formula	space group	theory	N(E_F) [per eV per atom]
La2Sb3	P-3m1, #164	ML-r²SCAN	0.390
La3Mn3Al	Cmcm, #63	ML-r²SCAN	0.83
ZrNi4Au	F-43m	ML-r²SCAN	0.549
Gd7Ta18Ti3Os15Rh3	Cmmm, #65	ML-r²SCAN	0.423
RhGa4	Im-3m	ML-r²SCAN	0.376
Y3Ag2Pd7	R-3m	ML-r²SCAN	0.444
ordered MgSn0.25Ge0.75	Pm-3, #200	ML-r²SCAN	0.184
Ca12Ga4C3S	Im-3m, #229	ML-r2SCAN+rVV10	0.541
CrSbAs	Fmm2	ML-r²SCAN	0.319
LaMn2Ni2C	P4/mmm, #123	ML-r²SCAN	0.428
Mg2NbIr2	Cmmm, #65	ML-r²SCAN	0.498
Sc2ZrPt5Si2	P4/mbm, #127	ML-r²SCAN	0.461